Neural-network predictions for real and hypothetical materials (not calculations).

non-crystalline 25Al2O3·47.5SiO2·27.5SrO by ML-HSE06 (remark: a learned potential made the glass) → predicted band gap E_g including band-tail states 5.4 eV